Approximate values from a learned model for materials that may not exist:

ML-r2SCAN+rVV10 with HSE06 band edges run on cubic Cu3NbSe4(110)/rhombohedral CuGaO2(01-12) heterostructure, fit 2 finished: valence band offset (Cu3NbSe4 relative to CuGaO2) = 0.71 eV
ML-r2SCAN+rVV10 with HSE06 band edges run on trigonal Ho2O2Se(0001)/hexagonal InN(10-10) heterostructure (remark: 4f levels left out) finished: valence band offset (Ho2O2Se relative to InN) = 0.47 eV
ML-r2SCAN+rVV10 with HSE06 band edges run on perovskite KTaO3(110)/BaPtO3(110) [Pm-3m] heterostructure finished: valence band offset (KTaO3 relative to BaPtO3) = -0.80 eV
ML-r2SCAN+rVV10 with HSE06 band edges run on cubic InP(110)/cubic ZnSe(110) heterostructure finished: valence band offset (InP relative to ZnSe) = 0.41 eV
ML-r2SCAN+rVV10 with HSE06 band edges run on β-KBiS2(10-14)/cubic CoAl2O4(100) heterostructure, fit 2 finished: valence band offset (KBiS2 relative to CoAl2O4) = 0.61 eV
ML-r2SCAN+rVV10 with HSE06 band edges run on Fm-3m RbI(110) on F-43m ZnS(110) finished: valence band offset (RbI relative to ZnS) = -0.36 eV
ML-r2SCAN+rVV10 with HSE06 band edges run on cubic CdSe(100)/tetragonal RbAlF4(001) heterostructure finished: valence band offset (CdSe relative to RbAlF4) = 3.23 eV
ML-r2SCAN+rVV10 with HSE06 band edges run on tetragonal BaCu2O2(001)/half-Heusler VFeSb(110) heterostructure finished: valence band offset (BaCu2O2 relative to VFeSb) = -1.09 eV
ML-r2SCAN+rVV10 with HSE06 band edges run on TiO2(112) [I4_1/amd]/double perovskite Ca3WO6(10-1) heterostructure finished: valence band offset (TiO2 relative to Ca3WO6) = 0.24 eV
ML-r2SCAN+rVV10 with HSE06 band edges run on pyrite-type PtAs2(110)/β-Mg2Si(110) heterostructure finished: valence band offset (PtAs2 relative to Mg2Si) = -0.11 eV
ML-r2SCAN+rVV10 with HSE06 band edges run on cubic Ar(100)/GaSe(0001) [P6_3/mmc] heterostructure finished: valence band offset (Ar relative to GaSe) = -5.60 eV
ML-r2SCAN+rVV10 with HSE06 band edges run on cubic PbS(100)/rhombohedral NaInS2(10-11) heterostructure finished: valence band offset (PbS relative to NaInS2) = 1.87 eV